Rough figures, taken from calculations and perturbed at random

| Formula | Symmetry | System | Theory | Remark | Result |
|---|---|---|---|---|---|
| monoclinic HfO2 | P21/c, No. 14 | pair made of a S-for-O substitution and a Sn-for-Hf substitution | approximate HSE | a level of S_O–Sn_Hf may be missing | (0/2-) charge transition level below the CBM 1.39 eV |
| θ-Al2O3 | C2/m | Ga on Al's site next to Si on Al's site | approximate HSE | - | (+/-) charge transition level below the CBM 0.33 eV |
| α-quartz SiO2 | - | pair made of a B-for-Si substitution and K in an interstitial position | approximate HSE | the host may rearrange around B_Si–K_i(-2); some electrons of B_Si–K_i(-2) may be the host's own | (0/2-) charge transition level below the CBM -0.09 eV |
| m-ZrO2 | - | pair made of a N-for-O substitution and a Ti-for-Zr substitution | approximate HSE | - | (3+/2+) charge transition level below the CBM 3.48 eV |
| wurtzite AlN | P63mc | C on N's site next to Li on Al's site | approximate HSE | C_N–Li_Al(+5) can rearrange into a lower defect; C_N–Li_Al(+5) may not be converged; C_N–Li_Al(+4) can rearrange into a lower defect; C_N–Li_Al(+4) may not be converged; C_N–Li_Al can rearrange into a lower defect | (5+/4+) charge transition level below the CBM 5.67 eV |
| 4H-SiC | - | Mg-for-Si substitution | approximate HSE | - | (+/0) charge transition level below the CBM 3.22 eV |
| rhombohedral LaAlO3 | - | O monovacancy | approximate HSE | - | (+/0) charge transition level below the CBM 1.9 eV |
| wurtzite ZnO | P63mc, No. 186 | pair made of an O monovacancy and a Zn monovacancy | approximate HSE | - | (+/0) charge transition level below the CBM 1.84 eV |
| molybdenite (MoS2) | P63/mmc, No. 194 | pair made of an O-for-S substitution and a Mo monovacancy | approximate HSE | O_S–v_Mo(-3) may not be converged; at or just beyond a band edge in HSE06 | (2-/3-) charge transition level below the CBM -0.28 eV |